Within ML-r2SCAN+rVV10, ML WSSe (Se side down) in contact with Pd (111) is found to have a unrelaxed work of separation of 1.16 J/m².

Within ML-hybrid DFT (HSE06), the (01-18) surface plane of lead(IV) sulfide (PbS2) (R-3m) (from the bulk band edges) is found to have an ionization energy of 6.40 eV.